Within ML-PBEsol + SOC, Hf2 S2 Zr1 in R-3m, #166 is found to have a ρ(300 K) of 39 μΩ·cm. Cu3 F12 Li4 Na1 in Im-3, #204 was studied in ML-DFT-r2SCAN, where its ρ(300 K) equals 116 μΩ·cm. Within ML-DFT-r2SCAN, YHo7Ni21B14As2Pt3 in P-6m2 is found to have a ρ(300 K) of 47 μΩ·cm. Al1 C1 Ta2 in R3m, #160 was studied in ML-DFT-r2SCAN, where its ρ(300 K) equals 14 μΩ·cm. Hg1 Pb2 Tm4 in Cmcm, #63 was studied in ML-DFT-r2SCAN, where its ρ(300 K) equals 92 μΩ·cm. Within ML-DFT-PBEsol, Au3 Rh1 Sb2 in P3m1, #156 is found to have a ρ(300 K) of 28 μΩ·cm. Within ML-DFT-r2SCAN, ordered TaGe0.5Si0.5 in Amm2, #38 is found to have a ρ(300 K) of 29 μΩ·cm. Ba1 Sn1 in Cmcm, #63 was studied in ML-DFT-r2SCAN, where its ρ(300 K) equals 65 μΩ·cm. Er1 La1 in P4/mmm, #123 was studied in ML-DFT-PBEsol, where its ρ(300 K) equals 54 μΩ·cm. Cr1 Ge3 in Cmmm, #65 was studied in ML-DFT-r2SCAN, where its ρ(300 K) equals 42 μΩ·cm. Ir3 Rh2 Ru30 W5 in P1, #1 was studied in ML-PBEsol + SOC, where its ρ(300 K) equals 26 μΩ·cm. Within ML-DFT-r2SCAN, Ga2 Li1 Pd1 in R-3, #148 is found to have a ρ(300 K) of 21 μΩ·cm.